Surrogate-model predictions

2H-MoS2, complex of substitutional chlorine on the sulfur sublattice and a Li_Mo substitution by ML-HSE06 => binding energy in the neutral charge state 2.26 eV